# Values estimated by a neural network for real and hypothetical materials (not simulated directly)

formula; symmetry; theory; remark; predicted VBM–CBM gap [eV]
RbHoP2O7; P21/c; ML-DFT-HSE06; 4f levels left out; 7.0
orthorhombic Mo₇(PF₆)F₄₂; Immm; ML-HSE06+D3; -; 0.7
Ag8HfS6; Pna21; ML-DD-RSH-CAM with r²SCAN's spin-orbit coupling; -; 1.7
tetragonal BiMgSbO₆; P4₂nm; ML-DFT-HSE06; -; 1.8
WPt5Au6; Immm; ML-DFT-HSE06; -; 0.0
CaVGeO5; C2/c; ML-DFT-HSE06; -; 2.5
Cs6RbSiAs7S15; P-1; ML-DFT-HSE06; -; 2.9
tetragonal cesium zirconium fluoride (Cs₃ZrF₇); P4/mbm; ML-DFT-HSE06; -; 7.6
rhombohedral Rb₂NaAlZn₂F₁₀; R3̄; ML-DFT-HSE06; -; 7.6
rhombohedral thorium oxide (Th₈O₁₃); R3̄; ML-evGW0; -; 1.0
triclinic Mg₇(HGeO₄)₄(GeO₄)₂; P1̄; ML-DFT-HSE06; -; 5.3
rhombohedral Li₄Mn₄CAs₂S; R3m; ML-DFT-HSE06; -; 1.1
monoclinic potassium thorium rhenium nitride (K₂ThRe₂N₆); C2/m; ML-DFT-HSE06; -; 2.7
Ba2ZnO2F2; Cmce; ML-DFT-HSE06; -; 4.0
triclinic AuSBr₈; P1̄; ML-DFT-HSE06; -; 1.6
triclinic BeHNO₄·H₂O; P1; ML-DFT-HSE06; -; 5.4
triclinic KAg₂TaPo₄; P1̄; ML-DD-RSH-CAM with spin-orbit coupling; -; 1.3
Sc7As8MoO32; C2; ML-DFT-HSE06; -; 2.5
Lu2CrSbO8; Cmmm; ML-DFT-HSE06; -; 1.7
monoclinic BaIn₃NbMg₁₁S₁₂; Pm; ML-DFT-HSE06; -; 0.7
monoclinic sodium titanium molybdenum oxide (Na₂TiMoO₆); C2; ML-DFT-HSE06; -; 4.2
orthorhombic Y₇AsS₅; Cmcm; ML-DFT-HSE06; -; 0.0
Np3Sb6H2O12F; Cc; ML-DFT-HSE06; -; 2.1
V2Te3S; P-6m2; ML-DFT-HSE06; -; 0.0